Formula & Functional & Remark & Work of separation (WoS) [J m⁻²] \\
\hline
Ba(110) on Sc2Si2O7(110) (thortveitite structure) & ML-r2SCAN+rVV10 & this method failed a lab check & 0.90 \\
Ir(001) deposited on caesium chloride-structured RuSi(110) & ML-r2SCAN+rVV10 & this method failed a lab check & 5.09 \\
Pt(111) deposited on antifluorite-structured Na$_{2}$O(111) & ML-r2SCAN+rVV10 & this method failed a lab check & 0.81 \\
Tl(0001) deposited on TiAl-terminated antiperovskite-structured Ti$_{3}$AlC(001) & ML-r2SCAN+rVV10 & this method failed a lab check & 1.49 \\
Ir(111) deposited on Ca-terminated orthorhombic perovskite-structured CaTiO$_{3}$(010) & ML-r2SCAN+rVV10 & this method failed a lab check & 1.12 \\
Ru(0001) deposited on thortveitite-structured Y$_{2}$Si$_{2}$O$_{7}$(110) & ML-r2SCAN+rVV10 & this method failed a lab check & 1.21 \\
Au(001) deposited on X1 oxyorthosilicate-structured La$_{2}$SiO$_{5}$($\bar{1}$01) & ML-r2SCAN+rVV10 & this method failed a lab check & 0.80 \\
Cr(110) deposited on MnP-structured PdSi(011) & ML-r2SCAN+rVV10 & this method failed a lab check & 3.46 \\
Sr(111) deposited on lithium niobate-structured LiNbO$_{3}$(11$\bar{2}$0) & ML-r2SCAN+rVV10 & this method failed a lab check & 1.56 \\
Ag(001) deposited on orthorhombic perovskite-structured NaTaO$_{3}$(120) & ML-r2SCAN+rVV10 & this method failed a lab check & 0.49 \\
Cr(110) deposited on litharge-structured PbO(001) & ML-r2SCAN+rVV10 & this method failed a lab check & 0.95 \\
Re(0001) on B-ended MoB2(0001) (rhombohedral MoB2 structure) & ML-r2SCAN+rVV10 & this method failed a lab check & 4.83 \\
Cu(111) on Zr-ended CaZrO3(010) (orthorhombic perovskite structure) & ML-r2SCAN+rVV10 & this method failed a lab check & 1.18 \\
Na(110) deposited on TiO$_{2}$(101) (rutile type) & ML-r2SCAN+rVV10 & this method failed a lab check & 1.19 \\
Ga(010) deposited on Mo-terminated rhombohedral MoB2-structured MoB$_{2}$(0001) & ML-r2SCAN+rVV10 & this method failed a lab check & 3.58 \\
Na(110) on K-ended KMgF3(001) (cubic perovskite structure) & ML-r2SCAN+rVV10 & this method failed a lab check & 0.19 \\
Ca(111) on PtSi(011) (MnP structure) & ML-r2SCAN+rVV10 & this method failed a lab check & 2.59 \\
Ca(111) deposited on rock salt-structured NaF(110) & ML-r2SCAN+rVV10 & this method failed a lab check & 0.75 \\
Os(0001) deposited on orthorhombic perovskite-structured LaScO$_{3}$(010) & ML-r2SCAN+rVV10 & this method failed a lab check & 1.42 \\
Cr(110) deposited on Pd-terminated delafossite-structured PdCoO$_{2}$(0001) & ML-r2SCAN+rVV10 & this method failed a lab check & 5.32 \\
TiN(001) deposited on BN(0001) (layered boron nitride type) & ML-r2SCAN+rVV10 & this method failed a lab check & 0.42 \\
Al$_{3}$Sc(111) deposited on Ta-terminated 211 MAX-structured Ta$_{2}$AlC(0001) & ML-r2SCAN+rVV10 & this method failed a lab check & 4.02 \\
NiAl(110) deposited on SiO$_{2}$(101) (α-cristobalite type) & ML-r2SCAN+rVV10 & this method failed a lab check & 0.23 \\
Ag(001) deposited on caesium chloride-structured RuSi(110) & ML-r2SCAN+rVV10 & this method failed a lab check & 2.31 \\